SiO₂/HfO₂ (amorphous, oxide dipole layer with Sn/Sm = 75/25) by ML-r2SCAN (remark: a learned potential made the glass; this method failed a lab check; the HfO2 is largely crystalline) → ΔVth -0.137 V
(10-1)-oriented Sn₇CdMg₇O₂₂ surface in C2 by ML-r²SCAN+rVV10 → ionization potential (IP) 6.33 eV
Pd (001) coating on LaInO₃ (001) by ML-r²SCAN+rVV10 with HSE06 band edges → electron injection barrier 2.07 eV
amorphous La₀.₆₅Si₀.₃₅O₁.₃₆₈N₀.₂₀₄ by ML-HSE06 (remark: a learned potential made the glass) → predicted band gap including tail states 4.47 eV
(011)-oriented Mg₂Zn₃Ge₂Ir surface in Pm by ML-RPBE → E_ads(H) from RPBE -0.27 eV
orthorhombic MgGeN₂ (100) on cubic Y₂Ti₂O₇ (100) by ML-r²SCAN+rVV10 with HSE06 band edges → ΔEv (MgGeN₂ relative to Y₂Ti₂O₇) 1.46 eV
Ta3Co2Ga2 in I4/mmm by ML-PBEsol → ρ(300 K) 39.9 μΩ cm
Tl (0001) coating on LiF (110) by ML-r²SCAN+rVV10 (remark: this method failed a lab check) → interface separation energy 0.33 J m-2
WRu₂Ti₂Ra₃O₁₄ in R-3, at 300 K by ML-r2SCAN → lattice thermal conductivity κ_pure of isotopically pure material 3.4 W m-1 K-1
amorphous Ge4Se79Te17 by ML-r²SCAN with HSE06's shift (remark: a learned potential made the glass; this method failed a lab check) → predicted optical band gap Eg from the Tauc plot 1.11 eV
(001)-oriented BaNa₂SiS₄ surface in I-42m by ML-r²SCAN+rVV10 → ionization potential (IP) 4.86 eV
NaTaO₃/La₀.₅Bi₀.₅Sc₀.₅In₀.₅O₃ heterostructure, (001) orientation, at the in-plane lattice constant of K₀.₅Na₀.₅TaO₃ by an ML model of a dielectric-dependent hybrid + SOC (remark: this method failed a lab check) → ΔEv (NaTaO₃ relative to La₀.₅Bi₀.₅Sc₀.₅In₀.₅O₃) -0.95 eV